Neural-network predictions for known or invented materials

[ML-r2SCAN with HSE06 band edges] Ni3Sn4/β-Ga2O3(100) (remark: this method failed a lab check): Schottky barrier to the conduction band = 0.6 eV
[ML-DFT (r2SCAN)] melt-quenched amorphous Ti-Si-Mg-O-N (cation ratio Ti:Si:Mg = 45:44:11, N/(N+O) = 0.39) (remark: a learned potential made the glass): formation energy per atom (ΔEf) = -2.2 eV/atom
[ML-DFT (r2SCAN)] melt-quenched amorphous Sn-Zn-In-O (cation ratio Sn:Zn:In = 48:41:11) (remark: a learned potential made the glass): static dielectric constant = 15
[ML-r2SCAN+U] CrK3Mn10O24P2 [Cm]: formation energy from the elements = -2.2 eV/atom